# Neural-network predictions for materials that may not exist

Ba2Al3GaAg2 (space group No. 166) | ML-DFT-r2SCAN | plasma frequency 3.55 eV
ZrTi10Al21Ni5 (space group No. 194) | ML-DFT-r2SCAN | estimated band gap 0.00 eV
MnVO3 (space group No. 62) | ML-r2SCAN+U (remark: without LO-TO splitting) | top optical phonon 721 cm⁻¹
Mn3Se(CN)3 (space group No. 176) | ML-DFT-r2SCAN | mean lattice thermal conductivity with one isotope of each element at 300 K by the Boltzmann equation in r2SCAN 3.19 W/(m K)
amorphous Te-As-Ge-S-Si (32 at.% As, 16 at.% Ge, 11 at.% S and 5 at.% Si, balance Te) | ML-r2SCAN+D3 (remark: a learned potential made the glass) | estimated gap without tail states 1.19 eV
BaNiF4 (space group No. 36), (010) surface plane, from the bulk band edges | ML-r2SCAN+U | ionization potential 7.53 eV
Y3RhO (space group No. 63), (130) surface plane | ML-DFT-r2SCAN | surface energy 1.00 J/m²
Ba2BeH6 (space group No. 164) | ML-r2SCAN+rVV10 | estimated band gap 3.23 eV